Estimates, from a fitted model

For each compound: ML-estimated modulus of compression [GPa]; ML-estimated thermal conductivity [W/(cm K)]; ML-estimated hardness [GPa]; ML-estimated mean atomic volume [Å³ per atom]; ML-estimated highest optical phonon frequency [cm-1]
SnCrTe3: 33.2 0.0120 1.80 28.8 249
RhTa0.03Sb0.97O4 (P42/mnm): 217 0.179 12.4 11.05 803
TiCu0.9Ag0.1O3: 203 0.0346 9.4 9.95 724
ReC5IO5 (Pnma): 13.2 0.0355 3.09 18.95 2107
Sc2Sr3O5S: 103 0.0283 5.6 15.95 685
Ta3O (P-6m2): 260 0.141 10.1 14.68 450
ScMn: 76 0.243 2.58 17.72 227
CsO3: 15.9 0.0085 1.10 21.4 1188